Estimated by a model fitted to DFT

Formula, Space group, Case, Method, Remark, Result
GaN, -, complex formed by Ag at the Ga position and Fe in an interstitial position, ML-HSE06, shallow levels aren't counted, (0/1+) level relative to the valence band maximum 1.05 eV
monoclinic HfO2, P21/c, complex formed by I at the O position and N in an interstitial position, estimated HSE06, shallow levels aren't counted, (4-/2-) level relative to the valence band maximum 5.65 eV
α-Al2O3, R-3c, complex formed by Fe at the Al position and Hf at the Al position, ML-predicted HSE06, shallow levels aren't counted, (1-/0) level relative to the valence band maximum 6.62 eV
4H-SiC, P63mc, complex formed by Mo at the Si position and Fe in an interstitial position, ML-predicted HSE06, shallow levels aren't counted, (0/1+) level relative to the valence band maximum 1.88 eV
α-quartz SiO2, P3221, complex formed by Ag at the Si position and Na in an interstitial position, ML-estimated HSE06, shallow levels aren't counted, (0/1+) level relative to the valence band maximum 0.77 eV